Estimates for ideal, clean interfaces

| Compound | Theory | Remark | Result |
|---|---|---|---|
| fcc Pb(100)/tetragonal Ti₃Ge(110) stack | surrogate r2SCAN+rVV10 | - | work of interfacial separation 1.81 J/m2 |
| wurtzite-derived Mg₂PN₃(100)/monoclinic SrGa₄O₇(100) stack | surrogate r2SCAN+rVV10 | - | work of interfacial separation 1.94 J/m2 |
| Pm-3m LaSn3(110) on P6/mmm NbAu2(10-10) | surrogate r2SCAN+rVV10 | - | work of interfacial separation 3.27 J/m2 |
| P63/mmc Ti2InN(10-10) on Pm-3m Ni3Si(110) | surrogate r2SCAN+rVV10 | - | work of interfacial separation 2.88 J/m2 |
| L10 NbIr(101)/hexagonal Pd₂Si(0001) stack | surrogate r2SCAN+rVV10 | - | work of interfacial separation 3.59 J/m2 |
| trigonal CaZn₂As₂(101̄1)/rhombohedral RbErS₂(101̄1) stack | surrogate r2SCAN+rVV10 | - | work of interfacial separation 0.64 J/m2 |
| β′-TaRu(101)/cubic CdSe(110) stack | surrogate r2SCAN+rVV10 | this method failed a lab check: work of separation | work of interfacial separation 1.94 J/m2 |
| hexagonal Ti(0001)/cubic Mo₃Si(100) stack | surrogate r2SCAN+rVV10 | - | work of interfacial separation 5.15 J/m2 |
| anti-ThCr2Si2-type Gd₂BiO₂(101)/CsCl-type HoHg(100) stack | surrogate r2SCAN+rVV10 | - | work of interfacial separation 2.41 J/m2 |
| Heusler Co₂FeSi(111)/A-type Nd₂O₃(0001) stack | surrogate r2SCAN+rVV10 | this method failed a lab check: work of separation | work of interfacial separation 2.43 J/m2 |
| Heusler Co₂MnSn(100)/MAX-phase V₂GaC(0001) stack | surrogate r2SCAN+rVV10 | - | work of interfacial separation 5.19 J/m2 |
| orthorhombic ZrSi(010)/rhombohedral Sb₂Te₃(0001) stack | surrogate r2SCAN+rVV10 | this method failed a lab check: work of separation | work of interfacial separation 0.66 J/m2 |
| Nb(110) on a TiSi₂(111) (C49 structure) substrate | surrogate r2SCAN+rVV10 | this method has passed no lab check, and failed one on pairs that react | work of separation (WoS) 3.67 J/m2 |
| α2-Ti₃Al(0001)/C40 NbGe₂(0001) stack | surrogate r2SCAN+rVV10 | - | work of interfacial separation 4.47 J/m2 |
| orthorhombic KCuO₂(010)/rhombohedral Ge₄As₂Te₇(0001) stack | surrogate r2SCAN+rVV10 | - | work of interfacial separation 0.2 J/m2 |
| Cmc21 MoP2(010) on C2/m As2Te3(100) | surrogate r2SCAN+rVV10 | this method failed a lab check: work of separation | work of interfacial separation 0.36 J/m2 |
| Re(0001) on a Mo-ended Mo₃Si(001) (A15 structure) substrate | surrogate r2SCAN+rVV10 | this method has passed no lab check, and failed one on pairs that react | work of separation (WoS) 4.51 J/m2 |
| P63/mmc Ru(10-11) on R-3m Sb(01-15) | surrogate r2SCAN+rVV10 | - | work of interfacial separation 2.59 J/m2 |
| body-centered tetragonal In(110)/monoclinic Cu₂SnS₃(010) stack | surrogate r2SCAN+rVV10 | this method failed a lab check: work of separation | work of interfacial separation 0.99 J/m2 |
| orthorhombic ZrSi(010)/PbFCl-type LaSF(001) stack | surrogate r2SCAN+rVV10 | this method failed a lab check: work of separation | work of interfacial separation 0.57 J/m2 |
| monoclinic NbSe₃(001)/pyrite-type CuS₂(110) stack | surrogate r2SCAN+rVV10 | - | work of interfacial separation 0.45 J/m2 |
| Rh(001) on a TiO2-ended SrTiO₃(001) (cubic perovskite structure) substrate | surrogate r2SCAN+rVV10 | this method failed a lab check: a work of adhesion's change between two substrates | work of separation (WoS) 1.75 J/m2 |
| R-3m Sb(0001) on Immm Ti3B4(001) | surrogate r2SCAN+rVV10 | - | work of interfacial separation 1.57 J/m2 |
| orthorhombic CaTi₂O₄(010)/zircon-type TbVO₄(110) stack | surrogate r2SCAN+rVV10 | this method failed a lab check: work of separation | work of interfacial separation 1.8 J/m2 |